Approximate values from a learned model for real and hypothetical materials

[ML-r2SCAN+rVV10] SiO2(101) (P41212) with a tetragonal SnO(001) overlayer (remark: this method failed a lab check): work of separation = 1.28 J m⁻²
[ML-r2SCAN meta-GGA] Si5Sn18V4 [P-1, no. 2]: ΔEf = 0.07 eV/atom
[ML-r2SCAN+rVV10 with HSE06 band edges] tetragonal BaTe3(100)/tetragonal ZrO2(001) stack: barrier height for holes going from the film to the substrate = 3.23 eV
[ML-r2SCAN with HSE06 band edges] ScNi2 on top of ZnO(000-1) (remark: this method failed a lab check): φBn = -0.07 eV